| Crystal | Symmetry | System | Method | Remark | Result |
|---|---|---|---|---|---|
| KNb0.5Sb0.5O3/BaZr0.5Ge0.5O3 on BaHf0.5Sn0.5O3(001) | - | - | an ML model of a dielectric-dependent hybrid + SOC | this method failed a lab check | conduction band lineup (BaZr0.5Ge0.5O3 measured from KNb0.5Sb0.5O3) 1.92 eV |
| monoclinic CrV2TiN2O2 | C2/m, no. 12 | - | ML-r²SCAN | - | bulk modulus B_0 221 GPa |
| monoclinic Sr3GdC2N4F5 | Cm, no. 8 | migration of the Sr vacancy, ion charge: 2, path: the easiest | ML-HSE06 on a learned potential's paths | - | migration barrier 0.97 eV |
| SiO2/HfO2 (amorphous, oxide dipole layer with Yb/Ge = 75/25) | - | - | ML-r²SCAN | a learned potential made the glass; this method failed a lab check; the HfO2 is largely crystalline | ΔVt -0.212 V |